Estimated by a model fitted to DFT

* film of Ir<sub>3</sub>Si(001) on ZrC(100): surrogate r²SCAN+rVV10 work of separation 3.69 J/m²
* film of Ti<sub>6</sub>Ge<sub>5</sub>(110) on Pa(101): surrogate r²SCAN+rVV10 work of separation 3.5 J/m²